Calculated results with some random noise added

| Formula | System | Method | Remark | Result |
|---|---|---|---|---|
| wurtzite GaN | nearest-neighbour configuration of S substituting for N and the B-on-Ga substitution | approximate HSE06 | - | binding energy (positive if they attract) (Fermi level at mid-gap) 1.21 eV |
| monoclinic HfO2 | F in place of one O atom paired with substitutional N on the O sublattice | approximate HSE06 | - | binding energy (positive if they attract) (between neutral defects) 4.23 eV |
| cubic In2O3 | Mo_In substitutional defect adjacent to Ge occupying one In site | approximate HSE06 | - | binding energy (Fermi level at the host's own trapped hole's level) -0.49 eV |
| zinc-blende ZnTe | Te vacancy beside a vacancy on the Te site | approximate HSE06 | v_Te–v_Te can rearrange into a lower defect; v_Te can rearrange into a lower defect | binding energy (positive if they attract) (v_Te(+2) + v_Te(+2) → v_Te–v_Te(+4)) -1.07 eV |
| α-Al2O3 | nearest-neighbor pair of substitutional C on the O sublattice and substitutional C on the Al sublattice | approximate HSE06 | a level of C_Al–C_O may be missing | charge-conserving binding energy for C_Al(+1) + C_O(+2) → C_Al–C_O(+3) 3.82 eV |
| α-quartz SiO2 | complex of magnesium at a silicon site and a V_O vacancy | approximate HSE06 | the host may rearrange around Mg_Si(0) | binding energy for all-neutral constituents 6.02 eV |
| 4H-SiC | C vacancy as a nearest neighbour of one S atom in place of a host C atom | approximate HSE06 | - | binding energy (positive if they attract) (S_C(+1) + v_C(0) → S_C–v_C(+1)) 2.16 eV |